amorphous O96H4 at 2.896 g/cm³ | ML-r2SCAN+rVV10 (remark: a learned potential made the glass) | formation energy -0.27 eV/atom
amorphous Nb64Bi36 oxide | ML-r2SCAN+rVV10 (remark: a learned potential made the glass) | formation energy -2.44 eV/atom
SiCaOxNy glass (Si:Ca = 86:14, O:N = 39:61) | ML-r2SCAN+rVV10 (remark: a learned potential made the glass) | formation energy -1.82 eV/atom
amorphous Si81Mo12Hf7 oxide | ML-r2SCAN+rVV10 (remark: a learned potential made the glass) | formation energy -2.94 eV/atom
La0.78Mg0.22O1.39 glass | ML-r2SCAN+rVV10 (remark: a learned potential made the glass) | formation energy -3.48 eV/atom
Ni0.53Hf0.2Te0.27 glass | ML-r2SCAN+rVV10 (remark: a learned potential made the glass) | formation energy -0.38 eV/atom
amorphous Ca52B48 oxynitride with 10% N | ML-r2SCAN+rVV10 (remark: a learned potential made the glass) | formation energy -2.84 eV/atom
amorphous Ti85B15 oxide | ML-r2SCAN+rVV10 (remark: a learned potential made the glass) | formation energy -3.16 eV/atom